Note: every value here is a machine-learned estimate of the named method's result; none was calculated or measured. Some random noise has been added.

With exchange and correlation described by ML-predicted HSE06 hybrid DFT, the pairing energy (positive if bound) for neutral pair from neutral constituents for the Ta_i–Al_Ge complex in diamond-cubic Ge is 1.3 eV.
When substitutional vanadium adjacent to substitutional Nb in Ge is treated with ML-predicted HSE06 hybrid DFT, the binding energy (positive if they attract) (between neutral defects) is 1.1 eV.
Within ML-predicted HSE06 hybrid DFT, the pairing energy (neutral defects, positive = bound) for substitutional Re on the Ge site complexed with substitutional vanadium on the Si site in zinc-blende Si₀.₅Ge₀.₅ (#216, an ordered alloy) comes to 2.45 eV.
For the complex formed by vanadium in an interstitial position and an indium-on-germanium substitution in zinc-blende SiGe (chemically ordered alloy), the ML-predicted HSE06 hybrid DFT binding energy of the complex (neutral defects, > 0 is attractive) is 1.58 eV.
The ML-predicted HSE06 hybrid DFT number for the trap binding energy (last interstitial only, all species neutral, positive if trapped) of interstitial tantalum added to the Mg2V complex in α-Ge is 1.9 eV.
Using ML-predicted HSE06 hybrid DFT, we find that the trapping energy (energy released when the neutral cluster binds one more neutral interstitial) for cobalt at an interstitial site trapped by the dopant-decorated vacancy BV in diamond cubic Si (Fd-3m) is about 3.8 eV.
